Surrogate-model predictions

At the estimated r2SCAN+rVV10 level, tetragonal yttrium disilicide (101) covered by tetragonal Y2BiO2(001) shows a work of separation of 2.17 J/m².
At the estimated r2SCAN+rVV10 level, rhodium(001) deposited on Mo-terminated strontium molybdate(IV) (001) (remark: this method has passed no lab check, and failed one on pairs that react) shows a work of separation of 3.01 J/m².
At the estimated r2SCAN+rVV10 level, cubic lithium chloride (100) covered by trigonal hafnium disulfide (0001) shows a work of separation of 0.23 J/m².
At the estimated r2SCAN+rVV10 level, tetragonal TaRu(110) covered by cubic LaRh2(100) shows a work of separation of 4.21 J/m².
According to estimated r2SCAN+rVV10, orthorhombic dysprosium chloride (021) covered by orthorhombic hafnium monosilicide (110) (remark: this method failed a lab check: work of separation) has a work of separation of 0.74 J/m².
At the estimated r2SCAN+rVV10 level, orthorhombic LaRh(111) covered by orthorhombic vanadium monoboride (010) shows a work of separation of 3.65 J/m².
According to estimated r2SCAN+rVV10, cubic gold(110) covered by hexagonal Ti2GaN(0001) has a work of separation of 4.22 J/m².
At the estimated r2SCAN+rVV10 level, tetragonal titanium trialuminide (001) covered by hexagonal LiPd(10-11) shows a work of separation of 3.17 J/m².
According to estimated r2SCAN+rVV10, tetragonal Nb4N5(100) covered by hexagonal technetium(10-11) has a work of separation of 3.29 J/m².
According to estimated r2SCAN+rVV10, orthorhombic gadolinium orthogallate (001) covered by cubic zinc telluride (110) has a work of separation of 0.55 J/m².
At the estimated r2SCAN+rVV10 level, hexagonal Ta3AlC2(0001) covered by trigonal Ti6O(0001) shows a work of separation of 5.22 J/m².
According to estimated r2SCAN+rVV10, hexagonal AlTi4N3(0001) covered by hexagonal Hf5Al3N(0001) has a work of separation of 4.45 J/m².
At the estimated r2SCAN+rVV10 level, cubic LiZn(110) covered by cubic Nb3Au(110) shows a work of separation of 2.79 J/m².
According to estimated r2SCAN+rVV10, cubic scandium arsenide (100) covered by tetragonal titanium hydride (101) has a work of separation of 1.49 J/m².
At the estimated r2SCAN+rVV10 level, cubic boron nitride (100) covered by orthorhombic cobalt monoboride (001) (remark: this method failed a lab check: work of separation) shows a work of separation of 3.22 J/m².
At the estimated r2SCAN+rVV10 level, cubic zinc sulfide (111)A covered by cubic niobium nitride (100) (remark: this method failed a lab check: work of separation) shows a work of separation of 0.94 J/m².
At the estimated r2SCAN+rVV10 level, tetragonal NaMgAs(101) covered by hexagonal LaGa2(10-12) (remark: this method failed a lab check: work of separation) shows a work of separation of 1.44 J/m².
At the estimated r2SCAN+rVV10 level, I41md NbAs(101) on P63/mmc RhTe(10-11) shows a work of separation of 2.32 J/m².
According to estimated r2SCAN+rVV10, rhombohedral cesium dichloroiodide (10-11) covered by rhombohedral KErS2(0001) has a work of separation of 0.48 J/m².
According to estimated r2SCAN+rVV10, tetragonal copper zinc germanium sulfide (103) covered by hexagonal ruthenium(0001) (remark: this method failed a lab check: work of separation) has a work of separation of 2.48 J/m².
According to estimated r2SCAN+rVV10, trigonal calcium magnesium nitride (10-11) covered by cubic tantalum(110) (remark: this method failed a lab check: work of separation) has a work of separation of 1.53 J/m².
At the estimated r2SCAN+rVV10 level, tetragonal Mn2Au(001) covered by cubic trinickel silicide (110) shows a work of separation of 4.41 J/m².
At the estimated r2SCAN+rVV10 level, cubic trivanadium silicide (100) covered by tetragonal NbRu(101) shows a work of separation of 4.77 J/m².
According to estimated r2SCAN+rVV10, rhombohedral silver thioarsenite (11-20) covered by trigonal Ni2In3(01-11) (remark: this method failed a lab check: work of separation) has a work of separation of 1.26 J/m².